These calculated values have been blurred a little, so none is exact

crystal & space group & system & functional & remark & result \\
\hline
monoclinic ZrO2 & P21/c & vacancy on the O sublattice in the first coordination shell of the Nb_Zr substitutional defect & approximate HSE06 & - & ε(-1/-2) above the valence band maximum 4.67 eV \\
wurtzite GaN & - & Zn occupying one Ga site directly beside one Be atom in place of a host Ga atom & approximate HSE06 & the host may rearrange around Be_Ga–Zn_Ga(+1) & +1/-1 thermodynamic level (from VBM) 1.02 eV \\
wurtzite AlN & - & Ca on Al's site next to Mg on Al's site & approximate HSE06 & - & transition level above valence band (0/-1) 1.2 eV \\
polar orthorhombic HfO2 & - & Al in place of one Hf atom paired with F substituting for O & approximate HSE06 & the host may rearrange around Al_Hf–F_O(+2) & transition level above valence band (+2/+1) 0.06 eV \\
α-quartz SiO2 & - & S at a site normally held by O next to the Al-on-Si substitution & approximate HSE06 & - & transition level above valence band (+2/+1) 1.95 eV \\
HfSiO4 & I41/amd & substitutional phosphorus on the silicon sublattice paired with a hydrogen atom at an interstitial site & approximate HSE06 & - & transition level above valence band (0/-2) 6.44 eV \\
rhombohedral perovskite LaAlO3 & - & Mg_Al-V_Al complex & approximate HSE06 & the host may rearrange around Mg_Al–v_Al(+2); the host may rearrange around Mg_Al–v_Al(0) & ε(+2/0) above the valence band maximum 0.64 eV \\
HfZrO4 & Pc & C substituting for O next to substitutional Sc on the Hf sublattice, an ordered alloy & approximate HSE06 & the host may rearrange around C_O–Sc_Hf(+3) & thermodynamic charge transition level (+3/+2) from the valence band 3.54 eV \\